Approximate values from a learned model:

[ML-r2SCAN with HSE06 band edges] Ti2Cu3/GaP (100) stack (remark: this method failed a lab check): electron barrier = 1.07 eV
[ML-r2SCAN with HSE06 band edges] Sr5Si3/GaN (0001) stack (remark: this method failed a lab check): electron barrier = 0.52 eV